Estimates, from a fitted model

# ML-estimated band gap [electron volts]
RbPrHgSe3, 2.35
Tl<sub>2</sub>HgSe<sub>2</sub>O, 1.07
Al<sub>0.9</sub>Br<sub>0.1</sub>N, 5.18
ScBi<sub>2</sub>Br<sub>2</sub>F<sub>11</sub>, 3.50
Ca3.4Ho0.6Bi3, 0.28
Ba4As1.98Sb0.02O, 1.05
Ti<sub>0.75</sub>Hf<sub>0.25</sub>Fe<sub>2</sub>O<sub>5</sub>, 2.00
Na2PtI6, 1.30
Na<sub>2</sub>CdO<sub>2</sub>, 2.93
Sb<sub>3</sub>ClO<sub>4</sub>, 3.12
Te<sub>0.01</sub>I<sub>0.99</sub>, 1.18
Y<sub>1.9</sub>Lu<sub>0.1</sub>Si<sub>2</sub>O<sub>7</sub>, 7.11
K2Pt(NO3)6, 2.84
YScSn<sub>2</sub>O<sub>7</sub>, 4.70
Cs<sub>2</sub>AgBi<sub>0.37</sub>Sb<sub>0.63</sub>Br<sub>6</sub> (Fm-3m), 2.13
Cs<sub>0.95</sub>K<sub>0.05</sub>InO<sub>2</sub>, 3.48